Predictions of a model fitted to DFT (not simulated directly).

formula & symmetry & system & method & defect's deepest level, from the nearer band edge [eV] \\
\hline
GeAs$_{2}$Se$_{4}$ & R$\bar{3}$m, no. 166 & interstitial Co atom & ML-r2SCAN+rVV10, against HSE06's band edges & 0.27 \\
ZnTe & P6$_{3}$mc, no. 186 & interstitial H atom & ML-r2SCAN, against HSE06's band edges & 1.0 \\
Sr2P6O17 & P21 & interstitial Ni & ML-r2SCAN, against HSE06's band edges & 2.9 \\
CuGaSeS & I2$_{1}$2$_{1}$2$_{1}$, no. 24 & Se-site As & ML-r2SCAN, against HSE06's band edges & 0.48 \\